HfNb6Mo5 (space group P3m1)
functional: ML-r2SCAN+rVV10
estimated Eg: 0.00 eV

monolayer Bi2Se3 on Td-MoTe2
functional: ML-r2SCAN+rVV10
work per unit area to rigidly separate the interface: 0.26 J/m²

aragonite-type PrBO₃, interstitial H, optimal growth conditions for forming the defect
functional: ML-r2SCAN with HSE06 band edges
remark: further charges may be stable
defect formation energy at mid-gap: 1.56 eV

Be₃AlIn₂Ag₃Se₉ (space group Cmm2), temperature: 300
functional: ML-DFT (r2SCAN)
mean κ_lat at room temperature with no phonon–isotope scattering (r2SCAN phonon BTE): 1.43 W/m-K

Hf₁₂VZn₇Cu₄ (space group P6₃/m)
functional: ML-DFT (r2SCAN)
modulus of rigidity (G): 50 GPa

ML SnO contacted by MoSi₂(110)
functional: ML-r2SCAN+rVV10
work per unit area to rigidly separate the interface: 1.30 J/m²

CoBa₃ (space group Im3̄)
functional: ML-r2SCAN+rVV10
E_f: 0.22 eV per atom

amorphous Sb53Sr24La15Ta8 oxide
functional: an ML model of a learned potential
ρ_mass: 5.05 g/cm³

LiSrPO₄ (space group P6₃)
functional: ML-DFT (r2SCAN)
estimated Eg: 5.91 eV

ordered NaBr₀.₅Cl₀.₅(0001) surface (space group R3̄m)
functional: ML-r2SCAN+rVV10
ionization potential: 7.30 eV

a-ZrO₂ covered by largely disordered MoTl, with 2 interfacial O atoms per nm²
functional: ML-DFT (r2SCAN)
remark: a learned potential made the glass; this method failed a lab check
Φm,eff: 4.24 eV

Y3MnO2 (space group Immm), (010) surface
functional: ML-DFT (r2SCAN)
WF: 2.73 eV